{"formula": "BaMn₃S₄", "sg": "P3₁21", "case": "temperature: 300 K", "xc": "ML-r2SCAN", "constant-volume volumetric heat capacity ρc_v [MJ/(m³ K)]": 1.62}
{"formula": "yttrium monophosphide", "sg": "Fm3̄m", "xc": "ML-r2SCAN", "bulk modulus [GPa]": 90}